| Crystal | Space group | Theory | Photovoltaic efficiency limit of a 0.5 μm film from direct optical transitions [%] |
|---|---|---|---|
| monoclinic Ba2SeO3 | C2/m, No. 12 | ML-r2SCAN+rVV10 shifted to the HSE06 gap | 0.5 |
| orthorhombic Hg3NbAs3O | Pnma, No. 62 | ML-r2SCAN shifted to the HSE06 gap | 18.3 |
| CsCu3Se2 | P-3m1 | ML-r2SCAN+rVV10 shifted to the HSE06 gap | 6.1 |
| triclinic C15H10Cl2N2O2 | P-1, No. 2 | ML-r2SCAN+rVV10 shifted to the HSE06 gap | 0.8 |
| monoclinic radium rubidium cobalt oxide Ra2RbCoO4 | P21/m, No. 11 | ML-r2SCAN+U shifted to the HSE06 gap | 2.0 |
| monoclinic calcium manganese tantalum oxide Ca2MnTa2O8 | C2/c, No. 15 | ML-r2SCAN+U shifted to the HSE06 gap | 0.1 |
| cubic rubidium thallium rhodium fluoride Rb2TlRhF6 | Fm-3m, No. 225 | ML-r2SCAN shifted to the HSE06 gap | 0.0 |
| tetragonal Mg2O(CN2) | P-4m2, No. 115 | ML-r2SCAN+rVV10 shifted to the HSE06 gap | 0.0 |
| orthorhombic lithium magnesium gallium fluoride LiMgGaF6 | C2221, No. 20 | ML-r2SCAN shifted to the HSE06 gap | 0.0 |
| Be2ZnCrN4 | I-42m | ML-r2SCAN shifted to the HSE06 gap | 7.8 |
| triclinic P24H26N2O2Si2 | P-1, No. 2 | ML-r2SCAN+rVV10 shifted to the HSE06 gap | 1.9 |
| monoclinic strontium niobium oxide SrNb2O6 | C2/m, No. 12 | ML-r2SCAN shifted to the HSE06 gap | 0.0 |